Compound & Functional & Remark & Work of interfacial separation per unit area [J m⁻²] \\
\hline
Ga(010)/Pb-terminated PbTiO$_3$(100) & ML-r2SCAN+rVV10 & this method failed a lab check & 0.58 \\
Nb(110)/Al-terminated Ti$_2$AlC(0001) & ML-r2SCAN+rVV10 & this method failed a lab check & 3.85 \\
Na(110)/ThO$_2$(110) & ML-r2SCAN+rVV10 & this method failed a lab check & 0.78 \\
CuPd(110) on KCl(001) (rock salt structure) & ML-r2SCAN+rVV10 & this method failed a lab check & 0.52 \\
Na(110)/tetragonal zirconia-structured ZrO$_2$(101) & ML-r2SCAN+rVV10 & this method failed a lab check & 0.57 \\
Sn(100)/NaTaO$_3$(001) & ML-r2SCAN+rVV10 & this method failed a lab check & 0.53 \\
Hf(0001) on NiSi2(110) (fluorite structure) & ML-r2SCAN+rVV10 & this method failed a lab check & 3.96 \\
TiN(001)/Ti-terminated Ti$_2$SC(0001) & ML-r2SCAN+rVV10 & this method failed a lab check & 2.91 \\
In(101)/Zr-terminated ZrB$_2$(0001) & ML-r2SCAN+rVV10 & this method failed a lab check & 3.03 \\
Al(001)/ZrSiO$_4$(100) & ML-r2SCAN+rVV10 & this method failed a lab check & 0.81 \\
Sn(100)/TiSi(110) & ML-r2SCAN+rVV10 & this method failed a lab check & 1.50 \\
Co(0001)/Al-terminated LiAlO$_2$(101) & ML-r2SCAN+rVV10 & this method failed a lab check & 1.58 \\
TiN(001) on YF3(001) (β-YF3 structure) & ML-r2SCAN+rVV10 & this method failed a lab check & 0.95 \\
Co(0001) on Zr-ended Zr2SnC(0001) (211 MAX structure) & ML-r2SCAN+rVV10 & this method failed a lab check & 4.47 \\
Al3Sc(111) on HfO2(110) (polar orthorhombic hafnia structure) & ML-r2SCAN+rVV10 & this method failed a lab check & 1.59 \\
Ir(001)/Si-terminated Ti$_3$SiC$_2$(0001) & ML-r2SCAN+rVV10 & this method failed a lab check & 5.44 \\
Pb(111)/rutile-structured GeO$_2$(101) & ML-r2SCAN+rVV10 & this method failed a lab check & 0.81 \\
Mg(0001)/SnO$_2$(110) & ML-r2SCAN+rVV10 & this method failed a lab check & 2.52 \\
NiAl(110)/Nb$_2$O$_5$(111) & ML-r2SCAN+rVV10 & this method failed a lab check & 0.98 \\
Pb(001)/NbSi$_2$(0001) & ML-r2SCAN+rVV10 & this method failed a lab check & 1.49 \\
Pb(111)/Ta$_3$N$_5$(110) & ML-r2SCAN+rVV10 & this method failed a lab check & 0.66 \\
Cu(001)/YF$_3$(010) & ML-r2SCAN+rVV10 & this method failed a lab check & 0.42 \\
Sb(0001)/NaF(001) & ML-r2SCAN+rVV10 & this method failed a lab check & 0.19 \\
Nb(110)/Ru-terminated RuSi(111) & ML-r2SCAN+rVV10 & this method failed a lab check & 4.28 \\